Machine-learning estimates, not calculations

Compound & Method & Work of separation [J/m²] \\
\hline
CaF$_{2}$(110) grown on PbS(100) & ML-r2SCAN+rVV10 & 0.44 \\